Compound; Symmetry; Theory; Isotopically pure average lattice thermal conductivity at 300 K (r2SCAN, BTE) [W/m·K]
monoclinic ordered K4.5Rb2.5Tl3Te3S2; Pm; ML-r2SCAN+rVV10; 0.37